Output of a DFT surrogate (not calculations).

We ran ML-r2SCAN on the neutral N vacancy in TiScN (space group Pnma) (nitrogen-rich environment) and found that its defect formation enthalpy ΔHf is 4.93 eV. When CuIrNbMg (space group F-43m) is calculated with ML-r²SCAN, quasi-harmonic to first order, the mean linear thermal expansion coefficient at 300 K from r2SCAN is 10.4 10⁻⁶/K.